| crystal | functional | remark | unrelaxed W_ad [J/m^2] |
|---|---|---|---|
| a-ZrO2–crystalline Cr3Hf interface | ML-DFT-r2SCAN | a learned potential made the glass | 4.2 |
| a-HfO2–Pt3Rh interface | ML-DFT-r2SCAN | a learned potential made the glass | 1.6 |